Machine-learning estimates:

crystal & method & remark & result \\
\hline
a-Ge–Sb–B–Se (17 at.% Ge, 6 at.% Sb, 13 at.% B and 64 at.% Se) & ML-r²SCAN with HSE06's shift & a learned potential made the glass; this method failed a lab check & estimated Tauc gap energy E$_T$ 1.78 eV \\
β-Al$_{0.75}$In$_{0.5}$Ga$_{0.75}$O$_3$/β-Al$_{0.25}$In$_{0.25}$Ga$_{1.5}$O$_3$ heterojunction, strained to β-In$_{0.25}$Ga$_{1.75}$O$_3$ ($\bar{2}$01) & an ML model of a dielectric-dependent hybrid + spin-orbit coupling & this method failed a lab check & valence-band offset (β-Al$_{0.75}$In$_{0.5}$Ga$_{0.75}$O$_3$ minus β-Al$_{0.25}$In$_{0.25}$Ga$_{1.5}$O$_3$) 0.12 eV \\